Output of a DFT surrogate for real and hypothetical materials (not simulated directly):

## In0.0625Ga0.9375Sb/GaSb on Al0.9375Ga0.0625Sb(001)
ML-HSE06 + SOC results
remark: this method failed a lab check
conduction band lineup (GaSb measured from In0.0625Ga0.9375Sb): 0.06 eV

## amorphous Te-Ge-Si-S-Sb (30 at.% Ge, 21 at.% Si, 9 at.% S and 6 at.% Sb, balance Te)
ML-r2SCAN+D3 results
remark: a learned potential made the glass
estimated bandgap energy with band tails omitted: 1.17 eV

## Mn2Si5W3O18 (Pnma)
ML-r2SCAN+U+rVV10 results
remark: without LO-TO splitting
highest optical phonon frequency at Γ: 1150 cm-1

## amorphous SiO2/HfO2 stack with an oxide layer whose cations are 50% molybdenum and 50% tungsten
ML-r2SCAN results
remark: a learned potential made the glass; this method failed a lab check; the HfO2 is largely crystalline
threshold voltage shift ΔV_th: -0.217 V

## F-43m ScAuSn(100) on R-3m NaInSe2(01-12)
ML-r2SCAN+rVV10 with HSE06 band edges results
valence band lineup (ScAuSn measured from NaInSe2): 1.87 eV

## orthorhombic CsK2Cl3 (Immm, No. 71)
ML-r2SCAN+rVV10 results
average electron effective mass: 0.44 m0

## tetragonal CuGaSe2 (I-42d, No. 122), silicon substituting for gallium (SiGa)
ML-r2SCAN with HSE06 band edges results
remark: further charges may be stable
(1+/0) defect level above the top of the valence band: 1.37 eV

## Sc-doped W at 900 K
ML-r2SCAN results
grain boundary segregation free energy: -0.69 eV